Estimated by a model fitted to DFT

Within ML-HSE06, Ta on Hf's site next to interstitial C in monoclinic HfO2 [P21/c] is found to have a pairing energy for neutral pair from neutral constituents (positive if bound) of 1.69 eV.
Within surrogate HSE06, the fluorine–carbon complex (Fᵢ–Cᵢ) in bixbyite diindium trioxide [Ia3̄] is found to have a pairing energy for Cᵢ•• + Fᵢ′ → (Cᵢ–Fᵢ)• (positive if bound) of 1.22 eV.
Hf on In's site next to interstitial Cr in CuAu-I ordered InGaAs2 [P-4m2] (an ordered alloy) was studied in ML-predicted HSE06, where its pairing energy for neutral pair from neutral constituents (positive if bound) equals -0.06 eV.
The sulfur–lithium complex (S_Ge–Li_Ge) in alpha-germanium was studied in estimated HSE06, where its pairing energy for neutral pair from neutral constituents (positive if bound) equals 2.4 eV.
The lithium–calcium complex (Li_Zn–Ca_In) in indium gallium zinc oxide [P2/m] (an ordered alloy) was studied in ML-estimated HSE06, where its pairing energy for EF at the CBM (positive if bound) equals -0.38 eV.
Within ML-HSE06, Se on O's site next to Sr on Zr's site in monoclinic ZrO2 [P21/c] is found to have a pairing energy for Se_O× + Sr_Zr′′ → (Se_O–Sr_Zr)′′ (positive if bound) of 0.39 eV.
Be on Al's site next to a vacancy of O in alpha-Al2O3 [R-3c] was studied in ML-HSE06, where its pairing energy for Be_Al′ + V_O•• → (Be_Al–V_O)• (positive if bound) equals 2.01 eV.
Within ML-HSE06, the selenium–gallium complex (Se_C–Ga_Si) in 4H-carborundum is found to have a pairing energy for neutral pair from neutral constituents (positive if bound) of 3.27 eV.
Within estimated HSE06, the iron–boron complex (Feᵢ–B_Si) in sinoite (disilicon dinitride oxide) is found to have a pairing energy for neutral pair from neutral constituents (positive if bound) of 3.9 eV.
Vanadium in an interstitial position paired with a calcium substitutional on gallium in zinc-blende gallium monophosphide was studied in ML-estimated HSE06, where its pairing energy for neutral pair from neutral constituents (positive if bound) equals 2.34 eV.
The oxygen–manganese complex (Oᵢ–Mn_Hf) in ordered Hf₀.₅Zr₀.₅O₂ [Pc] (an ordered alloy) was studied in ML-predicted HSE06, where its pairing energy for Mn_Hf• + Oᵢ•• → (Mn_Hf–Oᵢ)••• (positive if bound) equals 0.23 eV.
The manganese–vacancy complex (Mnᵢ–V_Si) in zinc-blende Si₀.₅Ge₀.₅ [F4̄3m] (an ordered alloy) was studied in ML-HSE06, where its pairing energy for V_Si′′ + Mnᵢ× → (V_Si–Mnᵢ)′′ (positive if bound) equals 2.31 eV.